Estimates, from a fitted model

Columns: ML-estimated electrical resistivity [μΩ cm]; ML-estimated bulk modulus [GPa]
BaLi is 56, 10
Nd0.4Sm0.6 is 106, 35
HfFe0.058C0.909 is 52, 240
TaGa is 57, 190
Ca3SrS is 23.7, 27
PrMnGa3 is 75, 80
Cr2CoGe is 193, 160
MoAs is 39.7, 180
Ba3Ir4Sn13 is 146, 74
Eu0.4Sr0.6SbPt is 87, 70
CeAlSi0.89Ge0.11 is 78, 90
PrRh3Si is 46.7, 150
As5Pt6 is 68, 160
NdMo is 62, 78
BaAlSn4 is 92, 42
YbMoTa4 is 62, 160
CaC is 60, 54
Y3B11Pt23 is 37.6, 220
Cr2ZnC is 67, 170
Sn7Se3 is 91, 40
Co0.06W0.94C1.007 is 37.9, 400
NiCuGe is 23.4, 150
PrFSi (I41md) is 101, 90
ScV6Ge6 is 117, 160
Ca0.2Pr0.8 (Im-3m) is 82, 24
AlBa is 87, 27
Nb4Ni2Sn is 163, 190
Pd0.36Pt0.64 is 11.4, 250
Ce(FeSi)2 (I4/mmm) is 135, 110
CoGa2I is 68, 48
TiAs3PdRh2 is 126, 150